Estimates, from a fitted model

compound | ML-estimated second-order elastic constant C44 [GPa]
BiCl6Cs2Li is 10.1
Ta3Si is 100
LaNdO3 is 58
LaVAl20.2 is 52
F15KMg3Zr2 is 34.4
Fe0.06Mn0.94 is 113
Br6K2NaY is 7.7
Ge7Pd5 is 44.8
Ga0.76Al0.04Co6.32W0.88 is 146
Mn2.2842Zn0.1458Fe0.47Ca0.12Al1.98Si3O12 is 96
BaFOs is 22.0
AlMn2Ru is 125
AgIr is 95
Ta0.08Al0.704Ni3.04Mo0.176 is 122